crystal; space group; functional; result
monoclinic Cs₅Np₂O₁₄ScY₂; P2₁; ML-r2SCAN shifted to the HSE06 gap; absorption coefficient at 589 nm from direct transitions 0.0 per μm
orthorhombic LaNi₂P; Pmmm; ML-DFT-r2SCAN; elastic constant C11 188 GPa
Ta6CrRu5; Cmmm; ML-DFT-r2SCAN; DOS at E_F with SOC 0.77 per eV per atom
orthorhombic AsPd; Pnma; ML-DFT-r2SCAN; elastic constant C66 38.0 GPa
rhombohedral In₇La₂; R3̄m; ML-DFT-r2SCAN; elastic constant C11 81 GPa
cubic AsCa₆Eu₂₃; Fm3̄m; ML-DFT-r2SCAN; lowest plasmon frequency 7.8 eV
monoclinic C₁₁H₁₈F₃PO₃; P2₁/m; ML-r2SCAN+rVV10 shifted to the HSE06 gap; Abbe number V_d 44.1
hexagonal AgNiP₂Sr₂; P6̄m2; ML-DFT-r2SCAN; visible transmittance T_vis at a film thickness of 10 nm 48.9 %